Ga6Au5S5 (C2/m)
functional: ML-r²SCAN
figure of merit ρλ along the optimal transport axis: 23.4 ×10⁻¹⁶ Ω m²

Ho5Pt4In10 (P4/mbm)
functional: ML-r²SCAN
figure of merit ρλ along the optimal transport axis: 14.8 ×10⁻¹⁶ Ω m²

Sc6Pt5Ag (P2/m)
functional: ML-r²SCAN
figure of merit ρλ along the optimal transport axis: 9.5 ×10⁻¹⁶ Ω m²

As5Al (C2/m)
functional: ML-r²SCAN
figure of merit ρλ along the optimal transport axis: 63.2 ×10⁻¹⁶ Ω m²

Ca3Sn2Bi4 (C2/m)
functional: ML-r2SCAN+rVV10
figure of merit ρλ along the optimal transport axis: 38.4 ×10⁻¹⁶ Ω m²

Ba2CaLaTe4 (P2/m)
functional: ML-r2SCAN+rVV10
figure of merit ρλ along the optimal transport axis: 34.5 ×10⁻¹⁶ Ω m²

FeRh4Cu (P4/mmm)
functional: ML-r²SCAN
figure of merit ρλ along the optimal transport axis: 6.47 ×10⁻¹⁶ Ω m²

Bi3InMg5 (P6/mmm)
functional: ML-r²SCAN
figure of merit ρλ along the optimal transport axis: 20.1 ×10⁻¹⁶ Ω m²

SrZnGa2Ba (I-4m2)
functional: ML-r²SCAN
figure of merit ρλ along the optimal transport axis: 19.1 ×10⁻¹⁶ Ω m²

Rh9GaAl2 (P4/mmm)
functional: ML-r²SCAN
figure of merit ρλ along the optimal transport axis: 8.1 ×10⁻¹⁶ Ω m²

CaLa2Pt4As4 (Pmmm)
functional: ML-r²SCAN
figure of merit ρλ along the optimal transport axis: 26.0 ×10⁻¹⁶ Ω m²

Sc6PdAg5 (Cmmm)
functional: ML-r²SCAN
figure of merit ρλ along the optimal transport axis: 10.8 ×10⁻¹⁶ Ω m²

Mg3Ir5B2 (R-3c)
functional: ML-r²SCAN
figure of merit ρλ along the optimal transport axis: 10.7 ×10⁻¹⁶ Ω m²

Ca3Hf2Zr4Sn9 (P6_3/mmc)
functional: ML-r²SCAN
figure of merit ρλ along the optimal transport axis: 24.9 ×10⁻¹⁶ Ω m²

La2Sc7Al3 (P2/m)
functional: ML-r²SCAN
figure of merit ρλ along the optimal transport axis: 22.4 ×10⁻¹⁶ Ω m²

HfZr4N (P63/mmc)
functional: ML-r²SCAN
figure of merit ρλ along the optimal transport axis: 17.4 ×10⁻¹⁶ Ω m²

Zr2Co2Ni (Immm)
functional: ML-r²SCAN
figure of merit ρλ along the optimal transport axis: 11.5 ×10⁻¹⁶ Ω m²

Zr2ZnCoSnPd (I-4m2)
functional: ML-r²SCAN
figure of merit ρλ along the optimal transport axis: 28.0 ×10⁻¹⁶ Ω m²

Ga4BiP2Te (I-42m)
functional: ML-r2SCAN+rVV10
figure of merit ρλ along the optimal transport axis: 24.1 ×10⁻¹⁶ Ω m²

La2MgPd3Sn4 (P-4m2)
functional: ML-r²SCAN
figure of merit ρλ along the optimal transport axis: 14.7 ×10⁻¹⁶ Ω m²

La6InSi2 (Immm)
functional: ML-r²SCAN
figure of merit ρλ along the optimal transport axis: 39.1 ×10⁻¹⁶ Ω m²

Ba6Ge4Ir7N6 (P2_1/m)
functional: ML-r2SCAN+rVV10
figure of merit ρλ along the optimal transport axis: 24.5 ×10⁻¹⁶ Ω m²

Ta5Zn4 (P-3m1)
functional: ML-r²SCAN
figure of merit ρλ along the optimal transport axis: 13.7 ×10⁻¹⁶ Ω m²

FeRu3Al2 (P4/mmm)
functional: ML-r²SCAN
figure of merit ρλ along the optimal transport axis: 8.9 ×10⁻¹⁶ Ω m²